These calculated values have been blurred a little, so none is exact

Q: What does approximate HSE06 give for a nearest-neighbor pair of a H_i interstitial and substitutional C on the Si sublattice in β-Si3N4?
A: The +1/-1 level below the conduction band minimum is 2.8 eV.

Q: What does approximate r2SCAN give for interstitial Au with charge +1 in Ga2O3 (β-phase)?
A: The migration barrier (along [0 1 0]) is 0.94 eV.

Q: What does approximate r2SCAN give for Mn atom at an interstitial site, q = +3 in Al2O3 (space group R-3c) (corundum, unpaired electrons: 2) (remark: If the spin changes on the way, to 4 unpaired electrons, the barrier in r2SCAN could be as low as 2.45 eV; In HSE06 the form with 4 unpaired electrons is 0.11 eV lower, and its own barrier is 2.27 eV)?
A: The migration barrier (in all three dimensions) is 3.49 eV.

Task: estimate the approximate HSE06 result for the first-neighbour pair formed by Hf on the Si sublattice and one S atom in place of a host O atom in α-quartz SiO2 (space group P3221).
Answer: +1/0 level, VBM-referenced 2.37 eV

Task: estimate the approximate HSE06 result for a complex of sulfur at a nitrogen site and a V_N vacancy in cubic BN (remark: S_N–v_N can rearrange into a lower defect).
Answer: ε(+2/+1) referenced to the valence band edge 3.25 eV

Task: estimate the approximate HSE06 result for arsenic replacing a silicon atom next to a B_C substitution in 4H-SiC.
Answer: +1/0 ionization level above the VBM 0.09 eV

Task: estimate the approximate HSE06 result for the Lu_Hf substitutional defect adjacent to substitutional Y on the Hf site in baddeleyite-type HfO2 (remark: the host may rearrange around Lu_Hf–Y_Hf(+1)).
Answer: +1/0 ionization level above the VBM 0.6 eV

Q: What does approximate HSE06 give for the O vacancy immediately neighbouring a single O vacancy in A-La2O3 (remark: v_O–v_O(+4) may not be converged)?
A: The binding energy for E_F pinned at the host's own trapped hole's level is -0.63 eV.

Q: What does approximate HSE06 give for a vacancy of Al next to interstitial H in rhombohedral LaAlO3 (space group R-3c) (remark: the host may rearrange around v_Al–H_i(+2); the host may rearrange around v_Al(+2); a lower state of v_Al(+2) may be missing)?
A: The binding energy with the Fermi level at the valence band's top is 1.58 eV.

Q: What does approximate HSE06 give for Na in place of one Ca atom next to interstitial H in cubic CaF2?
A: The complex binding energy, Na_Ca(-1) + H_i(+1) → Na_Ca–H_i(0) is 1.1 eV.

Q: What does approximate HSE06 give for the Si_Y-Si_Y complex in bixbyite Y2O3?
A: The binding energy (attraction positive) for Si_Y(+1) + Si_Y(+1) → Si_Y–Si_Y(+2) is 0.97 eV.

Task: estimate the approximate HSE06 result for substitutional Ga on the Ge site as a nearest neighbour of a single Al atom replacing Ge in germanium.
Answer: binding energy evaluated at the conduction band's bottom -0.96 eV

Q: What does approximate r2SCAN give for interstitially diffusing Ga with charge +1 in Si (space group Fd-3m) (diamond-cubic)?
A: The migration barrier (in all three dimensions) is 1.61 eV.

Q: What does approximate HSE06 give for interstitial H next to interstitial O in SiGe, ordered as zinc blende (the real alloy is random)?
A: The binding energy for H_i(-1) + O_i(0) → H_i–O_i(-1) is 0.39 eV.

Task: estimate the approximate HSE06 result for C substituting for As paired with a V_As vacancy in zinc-blende AlAs.
Answer: binding energy (positive if they attract) (Fermi level at the valence band's top) 1.4 eV

Q: What does approximate HSE06 give for a V_O vacancy beside La in place of one Hf atom in Hf0.5Zr0.5O2 in hafnia's polar orthorhombic form, with Hf and Zr in alternate (001) planes?
A: The thermodynamic charge transition level (-1/-2) from the valence band is 5.27 eV.

Q: What does approximate HSE06 give for Cu at a Zn site paired with substitutional F on the O sublattice in wurtzite ZnO?
A: The transition level below conduction band (+1/0) is 0.48 eV.

Q: What does approximate HSE06 give for Sn in place of one In atom paired with interstitial H in zinc-blende InP?
A: The binding energy (positive if they attract) (Fermi level at mid-gap) is -0.18 eV.

Task: estimate the approximate HSE06 result for Pt interstitial in charge state 0 in wurtzite AlN.
Answer: migration barrier (within the (0 0 1) plane) 1.02 eV

Q: What does approximate HSE06 give for Sn_int in charge state 0 in HfSiO4 (space group I41/amd) (zircon-type) (remark: The lowest form's or the saddle's largest moves, in the smaller cell and then in HSE06, add up to over 0.8 Å, so HSE06's value is less sure)?
A: The migration barrier (along [0 0 1]) is 0.35 eV.

Task: estimate the approximate HSE06 result for a V_As vacancy beside Te substituting for As in zinc-blende GaAs (remark: the host may rearrange around Te_As–v_As(0); Te_As–v_As can rearrange into a lower defect; v_As can rearrange into a lower defect).
Answer: reaction energy gain for Te_As(+1) + v_As(-1) → Te_As–v_As(0) 0.4 eV

Q: What does approximate HSE06 give for W on In's site in bixbyite In2O3 (remark: at or just beyond a band edge in HSE06)?
A: The +3/+2 thermodynamic level (from VBM) is 2.91 eV.

Task: estimate the approximate HSE06 result for interstitial Hf diffusion in GeO2 (space group P3121) (α-quartz, charge +4).
Answer: migration barrier (along [0 0 1]) 0.55 eV

Task: estimate the approximate HSE06 result for an Ag_Cd substitution paired with a H atom at an interstitial site in zinc-blende CdTe.
Answer: binding energy evaluated at the conduction band's bottom 0.48 eV